Learned estimates of DFT results for materials that may not exist (not simulated directly).

CeNF [P4/nmm] by ML-r2SCAN+rVV10 -> ab-plane effective electron mass 22.2 mₑ
LuAuO2 [R-3m, #166] by ML-r²SCAN -> ab-plane effective electron mass 0.56 mₑ
NiPt(AlO3)2 [R-3, #148] by ML-r2SCAN+U -> ab-plane effective electron mass 3.9 mₑ
Sr6VO8 [I4/mmm] by ML-r2SCAN+U -> ab-plane effective electron mass 4.7 mₑ